Approximate values from a learned model

According to ML-r2SCAN+rVV10, the LiAs$_3$ (211) surface [No. 229] has an electron work function of 4.42 eV.

According to ML-r²SCAN, the (110) surface of TiMoTc [Cmmm] has an electron work function of 3.98 eV.

At the ML-PBEsol level, the Zr$_2$PtSi (11$\bar{2}$) surface [No. 11] shows an electron work function of 4.20 eV.

According to ML-r²SCAN, the ScVGe (001) surface [No. 129] has an electron work function of 2.66 eV.